Compound  Theory  Remark  Result
amorphous Lu0.9Nb0.1O1.6 on SiGe3  ML-r2SCAN with hybrid band edges  a learned potential made the glass; this method failed a lab check  conduction band offset (CBO, Lu0.9Nb0.1O1.6 minus SiGe3) 2.3 eV
GaN–Sm0.9Si0.1O1.55 interface  ML-r2SCAN with hybrid band edges  a learned potential made the glass; this method failed a lab check; 4f levels left out  conduction band offset (CBO, Sm0.9Si0.1O1.55 minus GaN) 1.6 eV
GaN–Nb0.9Zr0.1O2.45 interface  ML-r2SCAN with hybrid band edges  a learned potential made the glass; this method failed a lab check  conduction band offset (CBO, Nb0.9Zr0.1O2.45 minus GaN) 0.8 eV
GaN–Sn0.7Sc0.3O1.13N0.48 interface  ML-r2SCAN with hybrid band edges  a learned potential made the glass; this method failed a lab check  conduction band offset (CBO, Sn0.7Sc0.3O1.13N0.48 minus GaN) -0.6 eV
amorphous Hf0.7Ge0.3O2 on Ge  ML-r2SCAN with hybrid band edges  a learned potential made the glass; this method failed a lab check  conduction band offset (CBO, Hf0.7Ge0.3O2 minus Ge) 2.4 eV
single-layer MoS2–InLaO3 interface  ML-r2SCAN with hybrid band edges  a learned potential made the glass; this method failed a lab check  conduction band offset (CBO, InLaO3 minus MoS2) 1.8 eV
single-layer WSe2–Si0.8Hf0.2O2 interface  ML-r2SCAN with hybrid band edges  a learned potential made the glass; this method failed a lab check  conduction band offset (CBO, Si0.8Hf0.2O2 minus WSe2) 2.1 eV
GaN–Er0.6Ta0.4O1.16N0.5 interface  ML-r2SCAN with hybrid band edges  a learned potential made the glass; this method failed a lab check; 4f levels left out  conduction band offset (CBO, Er0.6Ta0.4O1.16N0.5 minus GaN) 1.0 eV
GaAs–Hf0.9Si0.1O2 interface  ML-r2SCAN with hybrid band edges  a learned potential made the glass; this method failed a lab check  conduction band offset (CBO, Hf0.9Si0.1O2 minus GaAs) 2.2 eV
GaN–Sr0.9Hf0.1O1.1 interface  ML-r2SCAN with hybrid band edges  a learned potential made the glass; this method failed a lab check  conduction band offset (CBO, Sr0.9Hf0.1O1.1 minus GaN) 1.2 eV
amorphous Sc0.9Be0.1O2.01N0.22 on SiGe3  ML-r2SCAN with hybrid band edges  a learned potential made the glass; this method failed a lab check  conduction band offset (CBO, Sc0.9Be0.1O2.01N0.22 minus SiGe3) 2.0 eV
amorphous Ta0.9Be0.1O2.35 on GaN  ML-r2SCAN with hybrid band edges  a learned potential made the glass; this method failed a lab check  conduction band offset (CBO, Ta0.9Be0.1O2.35 minus GaN) 1.3 eV
SiGe–Hf0.6Sc0.4O1.8 interface  ML-r2SCAN with hybrid band edges  a learned potential made the glass; this method failed a lab check  conduction band offset (CBO, Hf0.6Sc0.4O1.8 minus SiGe) 2.1 eV
4H-SiC–Al0.6B0.4O1.5 interface  ML-r2SCAN with hybrid band edges  a learned potential made the glass; this method failed a lab check  conduction band offset (CBO, Al0.6B0.4O1.5 minus 4H-SiC) 1.7 eV
4H-SiC–BaZrO3 interface  ML-r2SCAN with hybrid band edges  a learned potential made the glass; this method failed a lab check  conduction band offset (CBO, BaZrO3 minus 4H-SiC) 0.2 eV
Si3Ge–Ti0.8Al0.2O1.63N0.18 interface  ML-r2SCAN with hybrid band edges  a learned potential made the glass; this method failed a lab check  conduction band offset (CBO, Ti0.8Al0.2O1.63N0.18 minus Si3Ge) 0.3 eV